Machine-learning estimates, not calculations

According to ML-r²SCAN+rVV10, a Fm-3m Cu(110)/I4/mcm Hf2Ge(211) junction has a work of separation of 3.27 J m⁻².
According to ML-r²SCAN+rVV10, an I4_1md TaAs(001)/Fd-3m Gd2Ti2O7(110) junction (remark: this method failed a lab check: work of separation) has a work of separation of 1.3 J m⁻².
According to ML-r²SCAN+rVV10, a Cmcm CrB(010)/P4_2/mnm TaO2(110) junction has a work of separation of 3.02 J m⁻².
At the ML-r²SCAN+rVV10 level, a R-3m LiRhO2(0001)/P-4m2 Si3Ge(210) [diamond structure (310)] junction shows a work of separation of 1.18 J m⁻².
According to ML-r²SCAN+rVV10, a Pm-3m TiTc(100)/F-43m BP(110) junction (remark: this method failed a lab check: work of separation) has a work of separation of 4.26 J m⁻².
According to ML-r²SCAN+rVV10, a Fm-3m NbN(100)/Pmmn Ag3Sn(100) junction has a work of separation of 1.38 J m⁻².
At the ML-r²SCAN+rVV10 level, a Pm-3m Sc3InN(100)/P3_121 IrGe4(10-11) junction shows a work of separation of 2.65 J m⁻².
At the ML-r²SCAN+rVV10 level, a Cmcm CrB(010)/R32 Ni3Se2(10-11) junction shows a work of separation of 2.98 J m⁻².
According to ML-r²SCAN+rVV10, a Cmcm HfGe2(001)/I-42m Zr3GeO8(101) junction (remark: this method failed a lab check: work of separation) has a work of separation of 1.51 J m⁻².
At the ML-r²SCAN+rVV10 level, a Pm-3m ScPt3(111)/P-3m1 MgO2H2(0001) junction (remark: this method failed a lab check: work of separation) shows a work of separation of 0.99 J m⁻².
According to ML-r²SCAN+rVV10, a P6/mmm LaCu2(0001)/C2/m As2Te3(001) junction (remark: this method failed a lab check: work of separation) has a work of separation of 2.19 J m⁻².
According to ML-r²SCAN+rVV10, Bi(0001) on TaN-ended Ta2N(10−11) (ε-Fe2N structure) (remark: this method has passed no lab check, and failed one on pairs that react) has a work of separation of 1.32 J m⁻².
At the ML-r²SCAN+rVV10 level, a Fm-3m ZrN(100)/P-3m1 PtS2(0001) junction (remark: this method failed a lab check: work of separation) shows a work of separation of 1.82 J m⁻².
At the ML-r²SCAN+rVV10 level, a Pm-3n Nb3Sn(111)/P6_3/m Sr3GaN3(0001) junction (remark: this method failed a lab check: work of separation) shows a work of separation of 3.43 J m⁻².
At the ML-r²SCAN+rVV10 level, an I4_1/amd MoB(001)/P6_3/mmc PtSn(10-10) junction shows a work of separation of 1.95 J m⁻².
According to ML-r²SCAN+rVV10, Fm-3m CaSe(100) on F-43m BeTe(110) has a work of separation of 0.23 J m⁻².
According to ML-r²SCAN+rVV10, a C2/m Sr2Ru3O10(10-1)/Fm-3m Pt(110) junction has a work of separation of 2.44 J m⁻².
At the ML-r²SCAN+rVV10 level, F-43m TbNiSb(110) on Pnma MgB4(101) shows a work of separation of 2.06 J m⁻².
At the ML-r²SCAN+rVV10 level, a Fd-3m Pd13Te3(111)/Fm-3m PbSe(111) junction (remark: this method failed a lab check: work of separation) shows a work of separation of 1.67 J m⁻².
According to ML-r²SCAN+rVV10, a P6_3/mmc Zr(10-11)/Pbcn Rh2S3(010) junction (remark: this method failed a lab check: work of separation) has a work of separation of 4.46 J m⁻².
According to ML-r²SCAN+rVV10, a P2/c Lu2WO6(001)/P2_1/c Sr2B2O5(001) junction has a work of separation of 2.18 J m⁻².
At the ML-r²SCAN+rVV10 level, a Pm-3m LaPb3(111)/P6_3/mmc YSF(0001) junction (remark: this method failed a lab check: work of separation) shows a work of separation of 0.64 J m⁻².
According to ML-r²SCAN+rVV10, a P-31m Ta2N(0001)/C2/m TaSb2(001) junction has a work of separation of 4.37 J m⁻².
At the ML-r²SCAN+rVV10 level, Cmcm YSi(111) on P63mc CdSe(10-10) (remark: this method failed a lab check: work of separation) shows a work of separation of 0.97 J m⁻².